Surrogate-model predictions

[ML-predicted r2SCAN+rVV10] NiAs (10-11) deposited on V5Si3 (110): interfacial work of separation = 3.72 J/m2
[ML-predicted r2SCAN+rVV10] Be (0001) on Cu2O (111) (cuprite type) (remark: this method failed a lab check: a work of adhesion's change between two substrates): interfacial work of separation = 2.95 J/m2
[ML-predicted r2SCAN+rVV10] Au (111) deposited on Ta (110): interfacial work of separation = 4.09 J/m2
[ML-predicted r2SCAN+rVV10] Ta3AlC2 (0001) deposited on YH2 (111): interfacial work of separation = 2.45 J/m2